Machine-learning estimates, not calculations

The phosphorus-beryllium pair (PN–BeAl) in wurtzite aluminium nitride (space group P6_3mc, #186) was studied in ML-estimated HSE, where its pair binding energy for neutral pair from neutral constituents (positive = bound) equals 1.5 eV.
The zinc-strontium pair (ZnSi–SrZr) in zircon-type ZrSiO4 was studied in surrogate HSE, where its pair binding energy for Sr_Zr[0] + Zn_Si[1+] → (Sr_Zr–Zn_Si)[1+] (positive = bound) equals 0.76 eV.
Within ML-predicted HSE, the fluorine-antimony pair (F_i–Sb_Zn) in monoclinic indium gallium zinc oxide (InGaZnO4) (space group P2/m, #10) (an ordered alloy) is found to have a pair binding energy for neutral pair from neutral constituents (positive = bound) of 2.88 eV.
Within ML-estimated HSE, La on Hf's site next to interstitial F in monoclinic HfO2 (space group P21/c) is found to have a pair binding energy for La_Hf[0] + F_i[0] → (La_Hf–F_i)[0] (positive = bound) of 1.79 eV.
The antimony-chlorine pair (SbSi–ClC) in 4H-carborundum (space group P6_3mc, #186) was studied in ML-predicted HSE, where its pair binding energy for Cl_C[2+] + Sb_Si[1+] → (Cl_C–Sb_Si)[3+] (positive = bound) equals -0.73 eV.
Within estimated HSE, Pt on Si's site next to interstitial Cl in diamond cubic Si (space group Fd-3m) is found to have a pair binding energy for Pt_Si[1-] + Cl_i[1+] → (Pt_Si–Cl_i)[0] (positive = bound) of 1.23 eV.
Within ML-predicted HSE, the carbon-sulfur pair (C_i–S_Ge) in diamond-cubic germanium is found to have a pair binding energy for neutral pair from neutral constituents (positive = bound) of 2.15 eV.
Within surrogate HSE, the vacancy-oxygen pair (VAl–OAs) in zincblende aluminium arsenide is found to have a pair binding energy for O_As[0] + V_Al[2-] → (O_As–V_Al)[2-] (positive = bound) of 2.28 eV.
Within ML-estimated HSE, the potassium-cadmium pair (K_i–Cd_Ga) in zincblende gallium monophosphide is found to have a pair binding energy for Cd_Ga[1-] + K_i[1+] → (Cd_Ga–K_i)[0] (positive = bound) of 0.52 eV.
Ge on W's site next to Ta on W's site in 2H-WS2 (space group P63/mmc) was studied in surrogate HSE, where its pair binding energy for Ge_W[2-] + Ta_W[1-] → (Ge_W–Ta_W)[3-] (positive = bound) equals -1.04 eV.
Within ML-HSE, the indium-iodine pair (InGa–IN) in wurtzite gallium mononitride is found to have a pair binding energy for neutral pair from neutral constituents (positive = bound) of 0.14 eV.
The carbon-barium pair (CO–BaZr) in monoclinic zirconium(IV) oxide (space group P2_1/c, #14) was studied in ML-HSE, where its pair binding energy for neutral pair from neutral constituents (positive = bound) equals 4.71 eV.
Within ML-HSE, the nitrogen-gallium pair (N_i–Ga_Zn) in wurtzite zinc monoxide (space group P6_3mc, #186) is found to have a pair binding energy for Ga_Zn[1+] + N_i[1-] → (Ga_Zn–N_i)[0] (positive = bound) of 0.88 eV.
The chlorine-arsenic pair (Cl_i–As_i) in zincblende gallium monoarsenide (space group F-43m, #216) was studied in ML-estimated HSE, where its pair binding energy for As_i[1+] + Cl_i[1-] → (As_i–Cl_i)[0] (positive = bound) equals 1.06 eV.
The fluorine-phosphorus pair (F_i–P_O) in hafnon (hafnium(IV) silicate) was studied in ML-estimated HSE, where its pair binding energy for P_O[1+] + F_i[1-] → (P_O–F_i)[0] (positive = bound) equals 2.02 eV.
Ga on P's site next to S on P's site in zinc-blende InP (space group F-43m) was studied in ML-predicted HSE, where its pair binding energy for Ga_P[1+] + S_P[1+] → (Ga_P–S_P)[2+] (positive = bound) equals -0.09 eV.
C on O's site next to interstitial Fe in rutile TiO2 (space group P42/mnm) was studied in surrogate HSE, where its pair binding energy for C_O[4+] + Fe_i[2+] → (C_O–Fe_i)[6+] (positive = bound) equals 0.27 eV.
Within ML-predicted HSE, As on Ge's site next to Sn on Ge's site in zinc-blende SiGe (space group F-43m) (an ordered alloy) is found to have a pair binding energy for EF at the VBM (positive = bound) of 0.02 eV.
Within ML-predicted HSE, the tellurium-lanthanum pair (TeAs–LaGa) in CuAu-I ordered InGaAs2 (space group P-4m2, #115) (an ordered alloy) is found to have a pair binding energy for EF at the CBM (positive = bound) of 0.03 eV.
The tantalum-niobium pair (TaSn–NbSn) in tetragonal rutile tin(IV) oxide was studied in ML-predicted HSE, where its pair binding energy for Nb_Sn[1+] + Ta_Sn[1+] → (Nb_Sn–Ta_Sn)[2+] (positive = bound) equals -0.22 eV.
The gallium-calcium pair (GaIn–CaIn) in cubic diindium trioxide was studied in estimated HSE, where its pair binding energy for Ca_In[0] + Ga_In[0] → (Ca_In–Ga_In)[0] (positive = bound) equals 0.36 eV.
The silicon-carbon pair (SiGe–CGe) in rutile germanium(IV) oxide (space group P4_2/mnm, #136) was studied in surrogate HSE, where its pair binding energy for C_Ge[1+] + Si_Ge[0] → (C_Ge–Si_Ge)[1+] (positive = bound) equals 0.36 eV.
A pair made of sodium on the yttrium site and manganese on the yttrium site in cubic Y2O3 (space group Ia-3, no. 206) was studied in estimated HSE, where its pair binding energy for Mn_Y[1-] + Na_Y[2-] → (Mn_Y–Na_Y)[3-] (positive = bound) equals -0.39 eV.
Cd on Al's site next to Hf on Al's site in α-Al2O3 (space group R-3c) was studied in surrogate HSE, where its pair binding energy for Cd_Al[0] + Hf_Al[1+] → (Cd_Al–Hf_Al)[1+] (positive = bound) equals 0.24 eV.